Predictions of a model fitted to DFT:

Crystal & Space group & Functional & γ_surf [J m⁻²] \\
\hline
(101)-oriented tetragonal distrontium iridium tetroxide surface & I41/acd, #142 & ML-r2SCAN+rVV10 & 1.34 \\
(0001)-oriented rhombohedral Pd3InSb8 surface & R-3, #148 & ML-r2SCAN+rVV10 & 0.81 \\